At the ML-r²SCAN level, amorphous SiO2/HfO2 with an oxide layer of 75% In and 25% W (remark: a learned potential made the glass; this method failed a lab check; the HfO2 is largely crystalline) shows a threshold shift of -0.17 V.
At the ML-r²SCAN level, amorphous SiO2/HfO2 with an oxide layer of 50% Yb and 50% Ba (remark: a learned potential made the glass; this method failed a lab check; the HfO2 is largely crystalline) shows a threshold shift of -0.92 V.